Formula, Space group, Case, Method, Remark, Result
Ba5OS4, I4, "Th on Ba's site, in the growth that favours it most", ML-r²SCAN with HSE06 band edges, further charges may be stable, formation energy with Fermi level in mid gap -1.43 eV
orthorhombic CsHgCl3, Pnma, "V_Cs, under the most favorable growth conditions for the defect", ML-r²SCAN+rVV10 with HSE06 band edges, further charges may be stable, formation energy with Fermi level in mid gap 0.88 eV
InVO4, Cmcm, "N on O's site, in the growth that favours it most", ML-r²SCAN with HSE06 band edges, further charges may be stable, formation energy with Fermi level in mid gap 3.46 eV
tetragonal SiSe2, I-42d, Al_Si, "an ML model of the study of a defect (r²SCAN, against HSE06's band edges, with one trapped carrier's self-interaction removed)", further charges may be stable, "defect's formation energy in mid-gap, under the growth that favours it -0.21 eV"
monoclinic Cu2Ga2Se3S, C2, "H_i, under the most favorable growth conditions for the defect", ML-r²SCAN with HSE06 band edges, further charges may be stable, formation energy with Fermi level in mid gap 1.89 eV
CO2, P212121, interstitial H, "an ML model of the study of a defect (r²SCAN, against HSE06's band edges)", further charges may be stable, "defect's formation energy in mid-gap, under the growth that favours it 2.37 eV"
tetragonal Cd2TeSe, I-42d, "Pt_Se, under the most favorable growth conditions for the defect", ML-r²SCAN+rVV10 with HSE06 band edges, further charges may be stable, formation energy with Fermi level in mid gap 2.03 eV
monoclinic Sr3Ga2P4, C2/c, "Nd_Sr, under the most favorable growth conditions for the defect", ML-r²SCAN with HSE06 band edges, further charges may be stable, formation energy with Fermi level in mid gap 0.73 eV